Estimates, from a fitted model

# ML-estimated fundamental gap [electronvolts]; ML-estimated Debye temperature θ_D [K]; ML-estimated thermal conductivity [W/(m K)]; ML-estimated bulk modulus K [GPa]
Ga0.22In1.78Se3 (space group P61) is 2.0 187 0.9 33.0
Sr5SiTe2O13 is 4.4 414 1.2 101
BiCuOS0.61Se0.39 is 0.9 264 0.8 87
Ca0.98Eu0.02MnP is 0.52 376 5.1 65
MnCr0.99Co0.01O4 is 1.1 433 5.2 50
Rb3EuI6 is 2.1 99.4 0.74 11.3
O0.85S0.15 is 4.9 187 2.1 6.4
Cd0.9991V0.0009Se is 1.8 180 7.0 53
Sn0.8Sb0.2Se is 0.77 180 0.9 34.2
Cs2PbI2Cl4 (space group Fm-3m) is 2.2 114 0.34 11.9
LiGaNi2O4 is 3.6 608 9 163
ZrNF is 3.1 513 6.5 167
Li2ZnSiS4 is 4.0 373 3.8 51
FeNi3Te6O6F32 is 3.2 264 2.0 28.5
AgSb(AsSe3)2 is 1.3 172 0.63 29.8
TlNdSe2 is 1.5 178 1.1 38.8